Estimates from a network trained on simulations for real and hypothetical materials (not first-principles results).

compound, symmetry, theory, ε_ion
BiBr3, "P-31m, No. 162", ML-r2SCAN and r2SCAN+rVV10, 7.1